Estimated by a model fitted to DFT

{"formula": "I41md TaAs(103) on Pm-3m TbZn(110)", "xc": "ML-r2SCAN+rVV10", "work of separation W_sep [J/m^2]": 2.47}
{"formula": "NaCl-type gadolinium antimonide (100) with a D03 LaMg₃(110) overlayer", "xc": "ML-r2SCAN+rVV10", "work of separation W_sep [J/m^2]": 1.67}
{"formula": "tetragonal potassium uranate (001) with a tetragonal SrTiN₂(001) overlayer", "xc": "ML-r2SCAN+rVV10", "work of separation W_sep [J/m^2]": 0.55}
{"formula": "WC-type zirconium monotelluride (101̄1) with a CdI2-type palladium ditelluride (0001) overlayer", "xc": "ML-r2SCAN+rVV10", "work of separation W_sep [J/m^2]": 1.94}
{"formula": "hexagonal magnesium(0001) with an orthorhombic TaNi₃(010) overlayer", "xc": "ML-r2SCAN+rVV10", "work of separation W_sep [J/m^2]": 3.26}
{"formula": "cubic potassium chloride (110) with a rhombohedral KLaO₂(101̄4) overlayer", "xc": "ML-r2SCAN+rVV10", "work of separation W_sep [J/m^2]": 0.38}
{"formula": "tetragonal NbRu(111) with a hexagonal zirconium(101̄1) overlayer", "xc": "ML-r2SCAN+rVV10", "work of separation W_sep [J/m^2]": 4.56}
{"formula": "rhombohedral La₄Ti₃O₁₂(0001) with a hexagonal rhenium(0001) overlayer", "xc": "ML-r2SCAN+rVV10", "remark": "this method failed a lab check: work of separation", "work of separation W_sep [J/m^2]": 1.61}
{"formula": "I4/m Ta4N5(100) on I41/amd HfSiO4(101)", "xc": "ML-r2SCAN+rVV10", "remark": "this method failed a lab check: work of separation", "work of separation W_sep [J/m^2]": 1.78}
{"formula": "body-centered cubic niobium(110) with a cubic iron(II,III) oxide (100) overlayer", "xc": "ML-r2SCAN+rVV10", "work of separation W_sep [J/m^2]": 2.98}
{"formula": "P4/mbm Hf3Si2(100) on P63/mmc AuSn(10-11)", "xc": "ML-r2SCAN+rVV10", "work of separation W_sep [J/m^2]": 2.77}
{"formula": "tetragonal strontium orthotitanate (001) with a monoclinic ditellurium pentoxide (100) overlayer", "xc": "ML-r2SCAN+rVV10", "work of separation W_sep [J/m^2]": 0.95}
{"formula": "L21 Co₂FeSi(111) with an orthorhombic Ir₂Si(001) overlayer", "xc": "ML-r2SCAN+rVV10", "work of separation W_sep [J/m^2]": 4.29}
{"formula": "Cmce KO(010) on Pm-3m Na3OCl(110)", "xc": "ML-r2SCAN+rVV10", "work of separation W_sep [J/m^2]": 0.85}
{"formula": "WC-type zirconium monotelluride (101̄1) with a tetragonal titanium aluminide (101) overlayer", "xc": "ML-r2SCAN+rVV10", "work of separation W_sep [J/m^2]": 2.76}
{"formula": "body-centered cubic vanadium(100) with an antifluorite diiridium phosphide (100) overlayer", "xc": "ML-r2SCAN+rVV10", "work of separation W_sep [J/m^2]": 6.64}
{"formula": "P6/mmm SrAg5(10-10) on I-42d ZnSiAs2(100)", "xc": "ML-r2SCAN+rVV10", "remark": "this method failed a lab check: work of separation", "work of separation W_sep [J/m^2]": 1.22}
{"formula": "cubic barium zirconate (100) with a cubic iron disulfide (100) overlayer", "xc": "ML-r2SCAN+rVV10", "work of separation W_sep [J/m^2]": 0.62}
{"formula": "calcium(001) deposited on PdCoO₂(011̄1)", "xc": "ML-r2SCAN+rVV10", "remark": "this method has passed no lab check, and failed one on pairs that react", "work of separation W_sep [J/m^2]": 3.28}
{"formula": "hexagonal magnesium(0001) with a cubic AuZn(110) overlayer", "xc": "ML-r2SCAN+rVV10", "work of separation W_sep [J/m^2]": 2.09}
{"formula": "cubic BaMoO₃(100) with a L12 ThRh₃(100) overlayer", "xc": "ML-r2SCAN+rVV10", "work of separation W_sep [J/m^2]": 3.32}
{"formula": "Pm-3n V3Si(110) on Fm-3m PbTe(110)", "xc": "ML-r2SCAN+rVV10", "remark": "this method failed a lab check: work of separation", "work of separation W_sep [J/m^2]": 1.93}
{"formula": "P63/mmc AuSn(10-10) on F-43m AlP(100)", "xc": "ML-r2SCAN+rVV10", "remark": "this method failed a lab check: work of separation", "work of separation W_sep [J/m^2]": 1.54}
{"formula": "α-W(110) with a CaCu5-type ThIr₅(0001) overlayer", "xc": "ML-r2SCAN+rVV10", "work of separation W_sep [J/m^2]": 6.38}